ordered In0.5Al1.5Te3 (No. 4) by ML-DFT-r2SCAN => electronic permittivity by r2SCAN 7.28
CdRhTeO6 (P4/n) by ML-DFT-HSE06 => electronic permittivity 5.49
SnIn4Te4 (No. 13) by ML-DFT-r2SCAN => electronic permittivity 17.3
LaGaCa2O5 (No. 46) by ML-DFT-r2SCAN => electronic permittivity 3.81
AlFeZn3O6 (No. 160) by ML-r2SCAN+U and HSE06 => electronic permittivity 3.82
Be3CdS4 (No. 160) by ML-DFT-r2SCAN => electronic permittivity by r2SCAN 5.13
Sn4Cu3SrO12 (No. 1) by ML-HSE06, on the structure from r2SCAN+U => electronic permittivity 4.32
VO4Te (No. 14) by ML-r2SCAN+U and HSE06 => electronic permittivity 4.65
NiAgPO4 (No. 63) by ML-r2SCAN+U and HSE06 => electronic permittivity 3.52
Ga2Mg2Te2S3 (No. 164) by ML-DFT-HSE06 => electronic permittivity 6.30
NiAs2PdF14 (No. 74) by ML-DFT-HSE06 => electronic permittivity 2.11
AlAgP2Se6 (No. 5) by ML-r2SCAN and r2SCAN+rVV10 => electronic permittivity 7.75
TiBi2O5 (No. 12) by ML-DFT-HSE06 => electronic permittivity 4.72
CsBa2GeO4F (I4/mcm) by ML-DFT-r2SCAN => electronic permittivity 3.23
SnZrMg2O6 (No. 146) by ML-DFT-r2SCAN => electronic permittivity 3.83
SnCdRb2Te4 (No. 5) by ML-DFT-HSE06 => electronic permittivity 5.81